Surrogate-model predictions

Formula; Symmetry; Case; Method; Migration barrier [eV]
zinc-blende gallium arsenide; F-43m; Mn diffusing interstitially, net charge 0; ML-estimated HSE; 0.42